Estimates, from a fitted model

Columns: ML-estimated Debye temperature [K]; ML-estimated linear thermal expansion coefficient [10⁻⁶/K]; ML-estimated ΔH_f [eV/atom]; ML-estimated highest optical phonon frequency [cm-1]
Co3SSn: 290 13 -0.27 377
LuCoCu4: 300 14 -0.19 284
SnCoCrFeNi: 310 12 -0.09 273
PdSb3: 210 12 -0.28 184
LiCoP: 430 17 -0.69 463
LiAg2I3: 110 26 -0.65 239
Zr3Cd2SiTe2O8: 310 8 -2.61 887
Pd0.6Pt0.4P2: 470 7.0 -0.62 485
Ba2ScAlTe5: 180 15 -1.48 345
CoRuVB: 510 9 -0.43 525
CrAlSeO: 330 10 -1.57 670
MgNiAs: 340 15 -0.52 291
TlLi3O2: 280 22 -1.60 571
tetragonal LaMg2Al4Rh [P4/mmm]: 380 14 -0.50 370
Sr2CuTe0.12Mo0.88O6: 380 11 -2.38 823
Ce2Fe3Si5: 420 12 -0.65 431
GdSi5Ni2Rh: 420 11 -0.67 421
Al67Cu10.72W22.28: 460 10 -0.20 400
SrPd2Pb2: 150 18 -0.58 157
Ir0.9Bi0.672In0.168Se: 240 9 -0.38 233
Na3Zn2Se4: 230 25 -1.06 249
Ca3Y2(SiO4)3: 600 7.4 -3.58 953
HfPdZr5: 250 9 -0.27 219
K0.92Sn0.6Se0.4Te0.08: 170 28 -0.79 207
Ca0.42Ni4Sb8.2Ge3.8: 280 13 -0.23 248
Rb2CdSiTe4: 140 30 -0.73 355
tetragonal Lu0.4In0.6VO4 [I41/amd]: 410 4.8 -2.58 933
K3As2Au3: 150 36 -0.45 231
Ba3ZnPtO6: 320 13 -2.24 601
VRhP: 460 10 -0.80 419
TlO2 [Fd-3m]: 260 10 -0.57 626
BIrMn: 390 10 -0.33 592